Surrogate-model predictions

P63/mmc Be(0001) on F-43m InP(111)B
functional: ML-r2SCAN+rVV10
remark: this method failed a lab check: work of separation
ideal work of separation (W_sep): 1.6 J m-2

hexagonal Be(0001)/tetragonal Sn(101) interface
functional: ML-r2SCAN+rVV10
ideal work of separation (W_sep): 1.4 J m-2